Compound & Symmetry & Method & Predicted smallest direct gap [eV] \\
\hline
orthorhombic PdBa2O4 & #55 & ML-HSE06 & 2.06 \\
Cs2WBr2Cl4 & I4/mmm & ML-r2SCAN+U+rVV10 & 1.68 \\